These notes report only estimates from a machine-learned model of what the named methods would give, not calculations or measurements. Some random noise has been added.

Surrogate HSE06 predicts the binding energy (neutral pair relative to its separate neutral parts, positive if bound) for the nearest-neighbour pair of interstitial Pt and the Sb_O substitutional defect in Al2O3 (R-3c) to be 6.1 eV.
Applied to the first-neighbour pair formed by a single Ba atom replacing Cu and Bi occupying one O site in Cu2O (Pn-3m) (remark: all defects neutral), surrogate HSE06 gives the pair binding energy as 0.0 eV.
Q: What is the surrogate HSE06 neutral-pair binding energy (positive when the pair is more stable than its separate neutral parts) for one F atom in an interstitial position captured by a vacant As site in InGaAs2? A: 2.15 eV.
Method: surrogate HSE06; property: pairwise binding energy; structure: the Zr_i defect paired with Mo substituting for Ge at nearest-neighbour distance in rutile GeO2 (remark: all defects neutral); value: 2.43 eV.
This section concerns the Zr interstitial as a nearest neighbour of an extra Hf atom between lattice sites in MgO, whose pairing energy (isolated neutral defects minus neutral pair, positive if bound) in surrogate HSE06 is about 4.0 eV.
For the binding energy (neutral pair relative to its separate neutral parts, positive if bound) of the P_As substitutional defect and a vacancy left by a missing As atom in adjacent positions in the InGaAs2 lattice, surrogate HSE06 yields 0.1 eV.
The surrogate HSE06 result for the pair dissociation energy (energy needed to split the neutral pair into isolated neutral defects) of an adsorbed Cr atom in the first coordination shell of an added Ru atom on top of the layer in monolayer WS2 is 2.0 eV.
We report the surrogate HSE06 pair dissociation energy (energy needed to split the neutral pair into isolated neutral defects) for a defect pair in zinc-blende GaP with substitutional Nb on the Ga site next to a single Re atom replacing Ga as 0.6 eV.
The table lists the surrogate HSE06 defect-pair binding energy (all species neutral, positive for attraction) for an adsorbed Cl atom paired with an added B atom on top of the layer at nearest-neighbour distance in monolayer WS2 as 3.9 eV.
Here the binding energy for Sr on the Ga sublattice paired with an extra Nb atom between lattice sites at nearest-neighbour distance in GaP (F-43m) (remark: all defects neutral) is given by surrogate HSE06 as 2.6 eV.
If surrogate HSE06 is used for In2O3 with an interstitial Ta atom sitting right next to an extra Ta atom between lattice sites, the resulting neutral complex binding energy is -0.04 eV.
The surrogate HSE06 functional places the pair binding energy (energy of the isolated neutral defects minus that of the neutral pair) for the Al_Ga substitutional defect in the first coordination shell of one Al atom in an interstitial position in GaP at about 0.54 eV.
